Machine-learning estimates for possibly hypothetical materials

| Crystal | Space group | Case | Theory | Remark | Result |
|---|---|---|---|---|---|
| AgInTeSe | Cc | Mn on In's site | ML-HSE06 | further charges may be stable | (−/0) acceptor level above the valence band 0.04 eV |
| Nb4AgS10 | Cm, no. 8 | - | ML-r²SCAN+rVV10 | - | shear modulus μ 23.5 GPa |
| UPd2Sb2 | I4/mmm | - | ML-PBEsol | - | intrinsic resistivity at 300 K 72 μΩ-cm |
| Rb3Cu2ZnF9 | P-3m1 | - | ML-r2SCAN | - | shear modulus μ 33.7 GPa |